Surrogate-model predictions

When tetragonal WB(001) on top of tetragonal ZnP2(001) is calculated with surrogate r2SCAN+rVV10 (remark: this method failed a lab check: work of separation), the work of separation is 1.79 J/m². We ran surrogate r2SCAN+rVV10 on a film of W(110) on LaGaO3(100) (orthorhombic perovskite structure) (remark: this method failed a lab check: a work of adhesion's change between two substrates) and found that its work of separation is 2.39 J/m². When orthorhombic NiGe(001) on top of rhombohedral AlF3(01-12) is calculated with surrogate r2SCAN+rVV10 (remark: this method failed a lab check: work of separation), the work of separation is 0.36 J/m². When cubic YAg(111) on top of W(111) (Im-3m) is calculated with surrogate r2SCAN+rVV10, the work of separation is 3.33 J/m². We ran surrogate r2SCAN+rVV10 on trigonal ZrTe2(0001) on top of orthorhombic Al4CO4(110) (remark: this method failed a lab check: work of separation) and found that its work of separation is 0.25 J/m². We ran surrogate r2SCAN+rVV10 on tetragonal Zr2Si(101) on top of tetragonal Sr2TiO4(110) (remark: this method failed a lab check: work of separation) and found that its work of separation is 1.68 J/m². We ran surrogate r2SCAN+rVV10 on tetragonal Zr2Ni(211) on top of cubic Ni(100) and found that its work of separation is 4.53 J/m². We ran surrogate r2SCAN+rVV10 on Pm-3m Ba3SnO(111) on R-3m RbDyO2(10-14) (remark: this method failed a lab check: work of separation) and found that its work of separation is 0.95 J/m².